Calculated results with some random noise added

monoclinic HfO2, complex of one C atom in place of a host O atom and one W atom in place of a host Hf atom at nearest-neighbour separation | approximate HSE06 (remark: the host may rearrange around C_O–W_Hf(+8); C_O–W_Hf(+8) may not be converged; the host may rearrange around C_O–W_Hf(+7); C_O–W_Hf(+7) may not be converged; C_O–W_Hf can rearrange into a lower defect) | ε(+8/+7) − E_V: 1.36 eV